Rough figures, taken from calculations and perturbed at random

compound & space group & case & method & remark & result \\
\hline
monoclinic HfO2 & - & nearest-neighbor pair of Zr substituting for Hf and Ti replacing a Hf atom & approximate HSE06 & - & complex binding energy, Ti_Hf(+1) + Zr_Hf(0) → Ti_Hf–Zr_Hf(+1) 0.21 eV \\
β-Ga2O3 & - & O_i interstitial beside substitutional Zr on the Ga sublattice & approximate HSE06 & - & binding energy (positive if they attract) (between neutral defects) 1.67 eV \\
beta-Si3N4 & - & O_N-V_Si pair & approximate HSE06 & the host may rearrange around O_N–v_Si(-1); O_N–v_Si can rearrange into a lower defect & -1/-3 charge-state transition energy above the VBM 2.48 eV \\
HfZrO4 & Pc & Y atom occupying a Zr site beside N replacing an O atom, an ordered alloy & approximate HSE06 & - & +2/+1 ionization level above the VBM 2.39 eV \\
4H-SiC & - & C on Si's site next to P on Si's site & approximate HSE06 & - & E(+1/-1) − E_VBM 2.96 eV \\
zinc-blende SiGe & - & V_Si vacancy, an ordered alloy & approximate HSE06 & at or just beyond a band edge in HSE06 & position of the +2/+1 level above the VBM -0.42 eV \\
low quartz (SiO2) & - & Sn at a site normally held by Si in the first coordination shell of the F-on-O substitution & approximate HSE06 & the host may rearrange around F_O–Sn_Si(-1) & equilibrium binding energy at the conduction band's bottom 1.38 eV \\
α-Al2O3 & R-3c & nearest-neighbour configuration of F occupying one O site and C at a site normally held by O & approximate HSE06 & - & fixed-charge binding energy (q = 0) 0.8 eV \\
BN & - & mobile interstitial Fe carrying total charge 0, zinc-blende, unpaired electrons: 2 & approximate r2SCAN & - & kinetic barrier to long-range diffusion (in all three dimensions) 1.33 eV \\
wurtzite GaN & - & first-neighbour pair formed by a single Be atom replacing Ga and the In-on-Ga substitution & approximate HSE06 & - & ε(0/-1) above the valence band maximum 0.16 eV \\
Cu & - & Ta_Cu–V_Cu pair, fcc & approximate r2SCAN & - & migration enthalpy (in all three dimensions) 0.54 eV \\
diamond cubic Si & - & Sn on Si's site next to interstitial Ni & approximate HSE06 & - & binding energy of the +1 complex 0.36 eV \\